Estimated by a model fitted to DFT

At the estimated r2SCAN+rVV10 level, Fm-3m DyH2(110) on P63/mmc Ti2GaN(0001) shows an ideal work of separation (W_sep) of 2.23 J m-2.
At the estimated r2SCAN+rVV10 level, a film of fcc Au(111) on monoclinic Ti₈Se₃(001) shows an ideal work of separation (W_sep) of 2.93 J m-2.
At the estimated r2SCAN+rVV10 level, a film of B2 TiTc(110) on tetragonal TiH₂(112) shows an ideal work of separation (W_sep) of 3.86 J m-2.
At the estimated r2SCAN+rVV10 level, the Sn(100)/Ca-terminated CaTiO₃(010) interface (remark: this method failed a lab check: a work of adhesion's change between two substrates) shows a separation work of 0.53 J m-2.
At the estimated r2SCAN+rVV10 level, a film of body-centered tetragonal In(110) on tetragonal K₂PtCl₄(001) (remark: this method failed a lab check: work of separation) shows an ideal work of separation (W_sep) of 0.22 J m-2.
According to estimated r2SCAN+rVV10, a film of cubic AlP(111)A on rhombohedral SmSI(0001) has an ideal work of separation (W_sep) of 0.45 J m-2.
According to estimated r2SCAN+rVV10, a film of cubic Fe(100) on rhombohedral Ni₃Se₂(101̄1) has an ideal work of separation (W_sep) of 2.52 J m-2.
According to estimated r2SCAN+rVV10, R-3m Bi(01-12) on Pm-3m NbRh3(111) has an ideal work of separation (W_sep) of 2.68 J m-2.
At the estimated r2SCAN+rVV10 level, the Al(001)/Re-terminated ReB₂(0001) interface (remark: this method has passed no lab check, and failed one on pairs that react) shows a separation work of 4.53 J m-2.
According to estimated r2SCAN+rVV10, P42/mnm MoO2(001) on I4/mmm TiAl3(101) has an ideal work of separation (W_sep) of 3.52 J m-2.
According to estimated r2SCAN+rVV10, a film of rock-salt ThSe(100) on monoclinic MoO₂(010) has an ideal work of separation (W_sep) of 2.33 J m-2.
According to estimated r2SCAN+rVV10, a film of cubic Nb₃Sn(111) on trigonal Sb₂Te(0001) has an ideal work of separation (W_sep) of 2.31 J m-2.
According to estimated r2SCAN+rVV10, a film of monoclinic MgV₂O₆(001) on tetragonal ZnF₂(110) has an ideal work of separation (W_sep) of 0.49 J m-2.
According to estimated r2SCAN+rVV10, a film of hexagonal Cr₂AlC(0001) on hexagonal BeO(0001)B (remark: this method failed a lab check: work of separation) has an ideal work of separation (W_sep) of 2.48 J m-2.
At the estimated r2SCAN+rVV10 level, a film of fcc Co(110) on monoclinic Pt₅Se₄(001) shows an ideal work of separation (W_sep) of 2.23 J m-2.
At the estimated r2SCAN+rVV10 level, I4/mcm Hf2Si(001) on I4/mmm In(001) shows an ideal work of separation (W_sep) of 2.69 J m-2.